Estimates, from a fitted model

Columns: ML-estimated coefficient of linear thermal expansion [10⁻⁶/K]; ML-estimated Debye temperature θ_D [kelvin]; ML-estimated highest optical mode frequency [cm-1]
B₆BaO₁₀ 15 480 1555
K₂O₈Pb₂SbY 15 340 657
O₂SiV₅ 10 580 597
GaMnO₄Tm 7.2 460 701
Li2Hf2Ga 15 250 390
BC₂N₃Pt 10 260 2612
Ca3Fe8BiHO17 10 450 1020
B₀.₀₅Nb₀.₉₅ 7.6 280 327
HHg₂I₅ 29 89 911
Si3S5 14 250 626
MgGe2Te12 19 170 233
CoCrPdZn 15 300 246
Mg2.7CeFe0.3 17 270 254
BLuSe₃ 10 210 763
PPtSn 9 320 381
AlTe₂Tl 14 150 342